Estimated by a model fitted to DFT

cubic InTe(111) deposited on W(110) [Im3̄m]; ML-estimated r2SCAN+rVV10; ideal work of separation: 2.18 J/m^2